ML-r²SCAN gives Rb3BiSb2S2O12 (R32) a low-frequency dielectric constant of 15.8.
ML-HSE06 with spin–orbit coupling predicts that the Zn0.3125Cd0.6875S–Si0.625Ge0.3125Sn0.0625 heterointerface, pseudomorphic on Ge(110) (remark: this method failed a lab check) has a valence-band edge of Zn0.3125Cd0.6875S above that of Si0.625Ge0.3125Sn0.0625 of -1.67 eV.
ML-HSE gives Li3Ca3As5Pd7 (Immm) a predicted electronic band gap of 0.00 eV.
ML-r²SCAN+rVV10 gives Pd5ScS2 (I4/mmm) a predicted electronic band gap of 0.00 eV.
ML-r²SCAN+rVV10 gives the (031) surface of K2Tl2ZrTe4 (Pmmn) a γ_surf of 0.26 J m⁻².
ML-HSE gives an I-for-Se substitution (I(Se)) in Th2Se5 (Pbcn) (remark: further charges may be stable) a transition level ε(+1/0) measured from the VBM of 1.39 eV.
ML-r²SCAN predicts that K2Ti(BrO3)6 (R-3) has a low-frequency dielectric constant of 12.1.
ML-r²SCAN+rVV10 gives NaNbN2 (R-3m) a predicted electronic band gap of 1.27 eV.
ML-r²SCAN+rVV10 gives Ba3Ca5Mn5Pb2Se15 (P-1) a mh of 4.5 m_0.
an ML model of an optimally tuned hybrid with spin-orbit coupling predicts that Mg3HgTe4 (P-43m) has a predicted electronic band gap of 2.27 eV.
ML-r²SCAN+U predicts that Li2CaMn3O8 (P4_332) has a mh of 10.1 m_0.
ML-r²SCAN+rVV10 with HSE06 band edges gives Zn2SnO4(001) [spinel (100)]/AlAs(110) a valence-band edge of Zn2SnO4 above that of AlAs of -2.08 eV.
ML-r²SCAN+rVV10 gives NaAl4H3O8 (P-1) a bulk modulus B0 of 143 GPa.
ML-HSE06 with spin–orbit coupling gives the AlAs–Hg0.5Zn0.5S0.875Se0.125 heterointerface, pseudomorphic on GaAs(001) (remark: this method failed a lab check) a conduction-band edge of Hg0.5Zn0.5S0.875Se0.125 above that of AlAs of -1.02 eV.
ML-r²SCAN+rVV10 predicts that Dy3Zn2RhAu11 (P4mm) has a bulk modulus B0 of 133 GPa.
ML-r²SCAN+rVV10 gives Mg3SnP2Se2 (Pnma) a predicted electronic band gap of 1.70 eV.
ML-r²SCAN+rVV10 gives a-Zr0.88Al0.12O0.4N1.03 (remark: a learned potential made the glass) an E of 155 GPa.
ML-HSE06 with spin–orbit coupling predicts that the Mg0.375Zn0.625O–In0.25Ga0.75N heterointerface, pseudomorphic on ZnO(0001) (remark: this method failed a lab check) has a valence-band edge of Mg0.375Zn0.625O above that of In0.25Ga0.75N of -0.51 eV.
ML-HSE06 with spin–orbit coupling gives the Hg0.6875Zn0.3125S0.1875Se0.8125–Al0.0625Ga0.9375Sb heterointerface, pseudomorphic on InAs(001) (remark: this method failed a lab check) a valence-band edge of Hg0.6875Zn0.3125S0.1875Se0.8125 above that of Al0.0625Ga0.9375Sb of -0.82 eV.
ML-r²SCAN gives Pt2Cu3Zn4 (C2/m) a plasma frequency ωp of 6.91 eV.
ML-r²SCAN+rVV10 predicts that a neutral Ru vacancy in BaRu2Si2 (I4/mmm) (Ru-rich) has a formation enthalpy of 2.45 eV.
ML-r²SCAN predicts that a Nb3Ir contact on InAlP2(110) has an energy per unit interface area of 0.73 J m⁻².
ML-r²SCAN+U gives Li7NpO6 (R3) a modulus of rigidity (G) of 50 GPa.
ML-r²SCAN predicts that Ba2ScAlS5 (R3) (at 300 K) has an isotopically pure lattice thermal conductivity of 1.86 W m-1 K-1.
ML-r²SCAN predicts that Sc6TaO12 (R-3) has a bulk modulus B0 of 182 GPa.
ML-r²SCAN gives the CsBi2F7 (100) surface (C2/c) (from the bulk band edges) an ionization energy of 6.89 eV.
ML-r²SCAN+rVV10 gives W(110) on N-ended TaN(11−21) (ε-TaN structure) (remark: this method failed a lab check) a work of separation of 4.01 J m⁻².
ML-r²SCAN gives a neutral In vacancy (V(In)) in Co3InGeS2 (R-3m) (In-rich) a formation enthalpy of 2.75 eV.
ML-HSE06 with spin–orbit coupling gives the Ge–Al0.0625Ga0.9375As0.5P0.5 heterointerface, pseudomorphic on Si(001) (remark: this method failed a lab check) a valence-band edge of Ge above that of Al0.0625Ga0.9375As0.5P0.5 of 0.93 eV.
ML-r²SCAN+rVV10 predicts that W3O2Se2S2 (P3m1) has a predicted electronic band gap of 0.91 eV.
an ML model of a dielectric-dependent hybrid with spin–orbit coupling gives the PbTiO3–PbHf0.25Sn0.75O3 heterointerface, pseudomorphic on CaSnO3(001) (remark: this method failed a lab check) a conduction-band edge of PbHf0.25Sn0.75O3 above that of PbTiO3 of 0.53 eV.
ML-HSE06 with spin–orbit coupling predicts that the In0.25Ga0.75As–AlAs heterointerface, pseudomorphic on AlAs(001) (remark: this method failed a lab check) has a valence-band edge of In0.25Ga0.75As above that of AlAs of 0.68 eV.